BaCaAl2Cl2O12 in C2/m | ML-DFT-r2SCAN | estimated direct band gap 5.5 eV
InCd3NS3 in Cm | ML-DFT-HSE06 | estimated direct band gap 1.5 eV
Cu4WO5 in P42/mnm | ML-DFT-HSE06 | estimated direct band gap 2.0 eV
CdCs3Br5 in I4/mcm | ML-HSEsol | estimated direct band gap 4.3 eV